Rough figures, taken from calculations and perturbed at random

Formula & Symmetry & System & Functional & Remark & Result \\
\hline
2H-molybdenum(IV) sulfide & P6$_3$/mmc, No. 194 & substitutional tantalum on the molybdenum site next to hydrogen in an interstitial position & approximate HSE06 & - & complex binding energy (positive means attraction) for E$_F$ at midgap 0.41 eV \\
alpha-aluminium oxide & - & substitutional carbon on the oxygen site next to an oxygen vacancy & approximate HSE06 & - & complex binding energy (positive means attraction) for neutral pair from neutral constituents 2.18 eV \\
indium gallium zinc oxide & P2/m, No. 10 & gallium vacancy next to hydrogen in an interstitial position, atomically ordered alloy & approximate HSE06 & the host may rearrange around v_Ga–H_i(+1); the host may rearrange around v_Ga(0); v_Ga can rearrange into a lower defect & complex binding energy (positive means attraction) for $\mathrm{V_{Ga}}$[0] + $\mathrm{H_{i}}$[1+] → ($\mathrm{V_{Ga}}$–$\mathrm{H_{i}}$)[1+] 1.63 eV \\
diamond cubic Si & Fd-3m & Zn on Si's site next to interstitial Co & approximate HSE06 & - & complex binding energy (positive means attraction) for $\mathrm{Zn_{Si}}$[1-] + $\mathrm{Co_{i}}$[1+] → ($\mathrm{Zn_{Si}}$–$\mathrm{Co_{i}}$)[0] 0.73 eV \\
hexagonal La2O3 & P-3m1 & Si on La's site next to a vacancy of O & approximate HSE06 & - & complex binding energy (positive means attraction) for $\mathrm{Si_{La}}$[1+] + $\mathrm{V_{O}}$[1+] → ($\mathrm{Si_{La}}$–$\mathrm{V_{O}}$)[2+] 0.22 eV \\
rhombohedral lanthanum aluminum oxide & - & substitutional magnesium on the aluminum site next to a lanthanum vacancy & approximate HSE06 & the host may rearrange around Mg_Al–v_La(0) & complex binding energy (positive means attraction) for $\mathrm{Mg_{Al}}$[0] + $\mathrm{V_{La}}$[0] → ($\mathrm{Mg_{Al}}$–$\mathrm{V_{La}}$)[0] 1.05 eV \\
β-trisilicon tetranitride & P6$_3$/m, No. 176 & substitutional carbon on the silicon site next to substitutional titanium on the silicon site & approximate HSE06 & - & complex binding energy (positive means attraction) for $\mathrm{C_{Si}}$[0] + $\mathrm{Ti_{Si}}$[1-] → ($\mathrm{C_{Si}}$–$\mathrm{Ti_{Si}}$)[1-] 0.61 eV \\
monoclinic zirconium oxide & - & substitutional calcium on the zirconium site next to substitutional titanium on the zirconium site & approximate HSE06 & the host may rearrange around Ca_Zr–Ti_Zr(0); the host may rearrange around Ca_Zr(0) & complex binding energy (positive means attraction) for neutral pair from neutral constituents -0.1 eV \\
zincblende zinc(II) selenide & F$\bar{4}$3m, No. 216 & substitutional indium on the zinc site next to a selenium vacancy & approximate HSE06 & - & complex binding energy (positive means attraction) for E$_F$ at the VBM -1.1 eV \\
alpha-quartz SiO2 & P3221 & S on O's site next to Zr on Si's site & approximate HSE06 & - & complex binding energy (positive means attraction) for $\mathrm{S_{O}}$[0] + $\mathrm{Zr_{Si}}$[0] → ($\mathrm{S_{O}}$–$\mathrm{Zr_{Si}}$)[0] 0.39 eV \\
bixbyite indium sesquioxide & - & substitutional germanium on the indium site next to substitutional magnesium on the indium site & approximate HSE06 & - & complex binding energy (positive means attraction) for $\mathrm{Ge_{In}}$[1+] + $\mathrm{Mg_{In}}$[1-] → ($\mathrm{Ge_{In}}$–$\mathrm{Mg_{In}}$)[0] 0.56 eV \\
c-boron nitride & - & substitutional silicon on the boron site next to a nitrogen vacancy & approximate HSE06 & v_N can rearrange into a lower defect & complex binding energy (positive means attraction) for neutral pair from neutral constituents 5.86 eV \\
wurtzite zinc(II) oxide & P6$_3$mc, No. 186 & substitutional nitrogen on the oxygen site next to hydrogen in an interstitial position & approximate HSE06 & - & complex binding energy (positive means attraction) for neutral pair from neutral constituents 2.33 eV \\
wurtzite aluminium nitride & P6$_3$mc, No. 186 & substitutional zirconium on the aluminum site next to a nitrogen vacancy & approximate HSE06 & - & complex binding energy (positive means attraction) for $\mathrm{Zr_{Al}}$[1+] + $\mathrm{V_{N}}$[1+] → ($\mathrm{Zr_{Al}}$–$\mathrm{V_{N}}$)[2+] -0.07 eV \\
hafnium zirconate & Pc, No. 7 & substitutional lanthanum on the hafnium site next to substitutional tantalum on the hafnium site, atomically ordered alloy & approximate HSE06 & the host may rearrange around La_Hf–Ta_Hf(+2); the host may rearrange around La_Hf(+1) & complex binding energy (positive means attraction) for $\mathrm{La_{Hf}}$[1+] + $\mathrm{Ta_{Hf}}$[1+] → ($\mathrm{La_{Hf}}$–$\mathrm{Ta_{Hf}}$)[2+] -0.3 eV \\
HfSiO4 & I41/amd & Ti on Hf's site next to a vacancy of Si & approximate HSE06 & Ti_Hf–v_Si(-4) may not be converged; Ti_Hf–v_Si can rearrange into a lower defect; v_Si(-4) may not be converged; v_Si can rearrange into a lower defect & complex binding energy (positive means attraction) for $\mathrm{Ti_{Hf}}$[0] + $\mathrm{V_{Si}}$[4-] → ($\mathrm{Ti_{Hf}}$–$\mathrm{V_{Si}}$)[4-] 1.59 eV \\